# Estimates from a network trained on simulations

crystal	space group	case	theory	remark	result
tetragonal intermetallic TbMgGa$_{8}$Rh$_{10}$	P4/mmm, #123	-	ML-DFT (r2SCAN)	-	Poisson ratio 0.322
rhombohedral intermetallic Cu$_{6}$Be$_{17}$Ga	R3m, #160	-	ML-DFT (r2SCAN)	-	reflectance (450 nm) 49.2 %
rhombohedral Ba$_{3}$LaRhO$_{6}$ (barium lanthanum rhodium oxide)	R$\bar{3}$c, #167	-	ML-r2SCAN + SOC	-	r2SCAN gap with the coupling 2.19 eV
tetragonal intermetallic Sr$_{2}$Au$_{3}$AgNi$_{4}$	P$\bar{4}$m2, #115	-	ML-DFT (r2SCAN)	-	elastic constant (C44) 36.0 GPa
Y3Pt2Zn3	P4212	-	ML-DFT (r2SCAN)	-	interband ε2 (1 eV) 41.7
monoclinic Y$_{6}$SeO$_{3}$N$_{2}$	C2/m, #12	-	ML-DFT (r2SCAN)	-	elastic constant (C11) 253 GPa
rhombohedral CaSiF6	R-3, no. 148	-	ML-DFT (r2SCAN)	-	hole mass (in the ab plane) 16.5 m_e
tetragonal SrCoMnN$_{2}$ (strontium cobalt manganese nitride)	P4$_{2}$/mmc, #131	-	ML-DFT (r2SCAN)	-	elastic constant (C11) 204 GPa
monoclinic intermetallic Sr$_{4}$Pd$_{2}$Ca$_{3}$	C2/m, #12	-	ML-DFT (r2SCAN)	-	interband ε2 (3 eV) 3.30
Nb2Se3 on BAs(110)	-	-	ML-r2SCAN with HSE06 band edges	this method failed a lab check	hole barrier 0.43 eV
tetragonal La$_{3}$PtTe$_{2}$ (lanthanum platinum telluride)	I4/mmm, #139	-	ML-r2SCAN+rVV10	-	absorption of a small sphere in water (400 to 700 nm) 9.3 μm²/μm³
triclinic Mg$_{3}$GaCu$_{2}$O$_{3}$F$_{7}$	P1, #1	evaluated at temperature T = 300 K	ML-DFT (r2SCAN)	-	lattice thermal diffusivity 1.60 mm²/s
tetragonal SrAg$_{2}$SiS$_{4}$	I$\bar{4}$2m, #121	-	ML-hybrid DFT (HSE06)	-	predicted band gap with spin-orbit coupling 1.76 eV
LiMgAs	F-43m	-	ML-DFT (r2SCAN)	-	largest longitudinal g 9 mV m/N
monoclinic AuAl$_{2}$TiS$_{5}$ (gold aluminum titanium sulfide)	Pm, #6	-	ML-r2SCAN+rVV10	-	states at Fermi level 0.131 per eV per atom
orthorhombic intermetallic SrMgIn$_{2}$	Pnma, #62	-	ML-DFT (r2SCAN)	-	elastic constant (C33) 69 GPa